- Ti₈PdAu₃ (P4/mmm): ML-DFT (r2SCAN) absorptive part ε2 of the interband dielectric function averaged from 800 to 2500 nm 36.4
- Sr₈Ir₉Ru₃ (Cmce): ML-DFT (r2SCAN) absorptive part ε2 of the interband dielectric function averaged from 800 to 2500 nm 34.1
- Sc6BS5 (C2/m): ML-DFT (r2SCAN) absorptive part ε2 of the interband dielectric function averaged from 800 to 2500 nm 5.4
- Ca2Zn2TcSn2Mo7 (Pmma): ML-DFT (r2SCAN) absorptive part ε2 of the interband dielectric function averaged from 800 to 2500 nm 36.9
- La₂N₄GaSi₃ (P4̄m2): ML-DFT (r2SCAN) absorptive part ε2 of the interband dielectric function averaged from 800 to 2500 nm 14.9
- LaAu₄Sb (F4̄3m): ML-DFT (r2SCAN) absorptive part ε2 of the interband dielectric function averaged from 800 to 2500 nm 39.9
- V4Mo3Co (P4/mmm): ML-DFT (r2SCAN) absorptive part ε2 of the interband dielectric function averaged from 800 to 2500 nm 61.3
- La₂YCu₂Ga₂ (R3̄m): ML-DFT (r2SCAN) absorptive part ε2 of the interband dielectric function averaged from 800 to 2500 nm 40.0